Surrogate-model predictions

estimated HSE run on α-stannous oxide, Nb_{Sn}–As_{Sn} center finished: binding energy Eb (As_{Sn}[1-] + Nb_{Sn}[1+] → (As_{Sn}–Nb_{Sn})[0], positive means attraction) = 0.47 eV
ML-estimated HSE run on hexagonal La2O3 [P-3m1], Al on La's site next to interstitial Li finished: binding energy Eb (neutral pair from neutral constituents, positive means attraction) = 0.81 eV
ML-estimated HSE run on h-boron nitride, V_{N}–Sb_{B} center finished: binding energy Eb (Sb_{B}[0] + V_{N}[0] → (Sb_{B}–V_{N})[0], positive means attraction) = 4.82 eV
ML-predicted HSE run on gallium(III) nitride, P_{N}–Ga_{N} center finished: binding energy Eb (Ga_{N}[2+] + P_{N}[0] → (Ga_{N}–P_{N})[2+], positive means attraction) = 0.84 eV
estimated HSE run on gallium(III) arsenide, F_{As}–Cu_{Ga} center finished: binding energy Eb (Cu_{Ga}[2-] + F_{As}[0] → (Cu_{Ga}–F_{As})[2-], positive means attraction) = 0.82 eV
estimated HSE run on indium(III) phosphide, Ca_{In}–C_{P} center finished: binding energy Eb (neutral pair from neutral constituents, positive means attraction) = 0.14 eV
surrogate HSE run on monoclinic gallia, Zn_{Ga}–In_{Ga} center finished: binding energy Eb (neutral pair from neutral constituents, positive means attraction) = 0.03 eV
ML-predicted HSE run on hafnium dioxide [Pca2₁], Feᵢ–Be_{Hf} center finished: binding energy Eb (Be_{Hf}[2-] + Feᵢ[3+] → (Be_{Hf}–Feᵢ)[1+], positive means attraction) = 3.01 eV
estimated HSE run on indium gallium zinc oxide [P2/m], Ti_{Zn}–P_{Zn} center, an ordered alloy finished: binding energy Eb (P_{Zn}[1+] + Ti_{Zn}[2+] → (P_{Zn}–Ti_{Zn})[3+], positive means attraction) = -0.31 eV
ML-predicted HSE run on α-quartz SiO2 [P3221], Sn on Si's site next to interstitial Cr finished: binding energy Eb (neutral pair from neutral constituents, positive means attraction) = 1.58 eV
ML-estimated HSE run on alpha-quartz germanium oxide [P3₁21], V_{O}–S_{O} center finished: binding energy Eb (S_{O}[0] + V_{O}[2+] → (S_{O}–V_{O})[2+], positive means attraction) = 0.72 eV
ML-estimated HSE run on aluminium nitride, Mn_{Al}–Ga_{Al} center finished: binding energy Eb (EF at the VBM, positive means attraction) = -0.01 eV
ML-estimated HSE run on zinc(II) oxide, Znᵢ–Hᵢ center finished: binding energy Eb (Hᵢ[1+] + Znᵢ[2+] → (Hᵢ–Znᵢ)[3+], positive means attraction) = -0.88 eV
estimated HSE run on cubic diamond (carbon), Naᵢ–Hᵢ center finished: binding energy Eb (Hᵢ[1-] + Naᵢ[1+] → (Hᵢ–Naᵢ)[0], positive means attraction) = 2.14 eV
surrogate HSE run on β-trisilicon tetranitride [P6₃/m], Mg_{Si}–Ag_{Si} center finished: binding energy Eb (neutral pair from neutral constituents, positive means attraction) = 1.19 eV
surrogate HSE run on cubic indium sesquioxide, Y_{In}–Hf_{In} center finished: binding energy Eb (Hf_{In}[1+] + Y_{In}[0] → (Hf_{In}–Y_{In})[1+], positive means attraction) = 0.07 eV
estimated HSE run on 4H-carborundum [P6₃mc], Te_{Si}–Ag_{C} center finished: binding energy Eb (Ag_{C}[0] + Te_{Si}[2+] → (Ag_{C}–Te_{Si})[2+], positive means attraction) = 1.07 eV